Estimates for ideal, clean interfaces

formula; theory; remark; result
Cmc21 Si2N2O(100) on C2/c Ta2O5(100); estimated r2SCAN+rVV10; -; work of interfacial separation 3.02 J m-2
Ta6S(100)/tetragonal MoO2(100); estimated r2SCAN+rVV10; -; work of interfacial separation 2.55 J m-2
GaP(110)/rhombohedral CuAlO2(01-12); estimated r2SCAN+rVV10; -; work of interfacial separation 0.52 J m-2
CuPd(110)/zinc blende-type SiC(110) stack; estimated r2SCAN+rVV10; this method failed its lab check; work of separation (WoS) 3.25 J m-2
SrMnO3(110)/YNiSb(110); estimated r2SCAN+rVV10; -; work of interfacial separation 2.24 J m-2
P63/mmc V2AlC(0001) on P6/mmm LaCu2(0001); estimated r2SCAN+rVV10; -; work of interfacial separation 3.78 J m-2
Zr5Ge3(0001)/WSi2(110); estimated r2SCAN+rVV10; -; work of interfacial separation 3.53 J m-2
Hf2S(10-10)/Ti(10-10); estimated r2SCAN+rVV10; -; work of interfacial separation 3.37 J m-2